Estimates, from a fitted model

# ML-estimated band gap [eV]; ML-estimated optical dielectric constant
Cs4Sn3Se14 | 1.86 5.4
Ga2Hg0.9Pb0.1S4 | 2.77 5.9
Sb2Te2Se0.15S0.85 | 0.52 31.1
Cu3NbS2.9Se1.1 | 2.37 5.9
Sr3Sb2 | 1.20 9.0
Ba2NiO2Cl2 | 2.76 3.85
Cs2Sn2FeSe6 | 1.38 5.5
NaK2Br3 | 6.95 2.44
Ti0.5Zr0.5S2 | 1.01 11.3
NaMgAlF6 | 11.85 1.77
NaGdCr6Te9S2 | 0.32 12.7
C0.29Ru0.71O2 | 0.82 10.3
TlCd3As2Br3 | 1.87 6.3
Cs2Rb0.04Ag0.96AuF6 | 2.19 3.66
Ba0.98OSr0.02 | 4.25 3.82
MgP2O6 | 8.50 2.47
H2ZrO3 | 5.39 3.86
CsInS3 | 2.62 4.43
KSc(TeO3)2 | 4.06 3.60
K3Eu2Ag9S8 | 1.53 6.5
SrAg2SnS4 | 1.59 6.1
Ga0.99In0.01SiAgSe4 | 2.59 6.7
H8O12V2Zn3 | 3.38 3.24
In4Sb3Se10 | 1.28 11.1
Eu2PCl [#166] | 1.08 6.8
Li2Si4S9 | 3.86 4.49
Sr2V0.92Co0.08O4 | 0.50 4.87
Li0.99N0.01NbO3 | 3.82 5.00
Ag4WO5 | 2.11 5.4
CeMgAsO | 1.15 7.2
RbB3Sb2Se10 [#88] | 1.91 6.5
Sr2CuTe2Cl2 | 1.29 5.9